| Formula | Space group | Functional | Result |
|---|---|---|---|
| Y4AgAl12 | Im-3m, no. 229 | ML-DFT-r2SCAN | reflection dip wavelength λ_dip 565 nm |
| Y6Mn4Cu2Pd3Pt25 | C2/m, no. 12 | ML-DFT-r2SCAN | mean imaginary part of the interband dielectric function from 800 to 2500 nm 51.6 |